| formula | symmetry | system | functional | remark | result |
|---|---|---|---|---|---|
| TiAl2/GaSb(110) contact | - | - | ML-r2SCAN with HSE06 band edges | this method failed a lab check | Ec − EF at the interface 0.27 eV |
| (110) SbS2 surface | Pna2_1, #33 | - | ML-r²SCAN | - | ionization potential 5.42 eV |
| Pd3Sn2S2 (palladium tin sulfide) | I2_13, #199 | (211) surface | ML-r²SCAN | - | surface energy 0.63 J m⁻² |
| Y6Mg5Ga | Cmmm | - | ML-r²SCAN | - | elastic shear modulus 29.1 GPa |
| single-layer WSSe (S side down)/Pd(110) | - | - | ML-r2SCAN+rVV10 with HSE06 band edges | this method failed a lab check | Ec − EF at the interface 0.89 eV |
| C11H13ClN2O2 | P2_1, #4 | - | ML-HSE | - | estimated VBM–CBM gap 4.29 eV |
| glassy 47.1Nb2O5·23.5TiO2·20.6HfO2·8.8ZrO2 | - | - | ML-r2SCAN with HSE06's shift | a learned potential made the glass; this method failed a lab check | estimated Tauc-plot optical bandgap 4.18 eV |
| RbK2VO2 | Pnnm | - | ML-HSE | - | estimated VBM–CBM gap 1.56 eV |